Estimates, from a fitted model

For each compound: ML-estimated bandgap [electron volts]; ML-estimated melting point [kelvins]
KAg4.5Tl0.5S3: 1.24 1020
C0.7Si0.3: 2.98 2406
As1 Rb1 Se5 Sn1: 1.58 765
Ba1.66Sr0.34In2O5: 3.09 1801
Ge2 Hf1 Na2 O7: 5.06 1507
Cs2CrO1.16Cl4.84 (Fm-3m, no. 225): 1.64 604
KCs2ScI6: 2.99 923
Cd0.3Zn0.7O: 2.67 1830